Q: What does ML-HSE06 give for Cl on O's site in InNbO4 (P2/c) (remark: further charges may be stable)?
A: The donor level (1+/0) above E_v is 3.97 eV.

Task: estimate the ML-DD-RSH-CAM result for the O(i) defect in CaO (#225) (remark: further charges may be stable).
Answer: donor level (1+/0) above E_v 1.19 eV

Q: What does ML-HSE06 give for the S(Mg) defect in TiMg2Y3S8 (#166) (remark: further charges may be stable)?
A: The donor level (1+/0) above E_v is 0.48 eV.

Q: What does ML-r²SCAN+rVV10 with HSE06 band edges give for O on P's site in NaGaBP2 (Pmc21) (remark: further charges may be stable)?
A: The donor level (1+/0) above E_v is 0.87 eV.

Task: estimate the ML-HSE06 result for V on Mg's site in AgMgF3 (Pm-3m) (remark: further charges may be stable).
Answer: donor level (1+/0) above E_v 3.29 eV

Q: What does ML-HSE06 give for the Br(S) defect in BS2 (#14) (remark: further charges may be stable)?
A: The donor level (1+/0) above E_v is 1.10 eV.

Task: estimate the ML-HSE06 result for the F(O) defect in PrNaO2 (#14) (remark: further charges may be stable; 4f levels left out).
Answer: donor level (1+/0) above E_v 4.64 eV

Task: estimate the ML-r²SCAN with HSE06 band edges result for the I(Se) defect in ZnMg2SeS2 (#36) (remark: further charges may be stable).
Answer: donor level (1+/0) above E_v 3.64 eV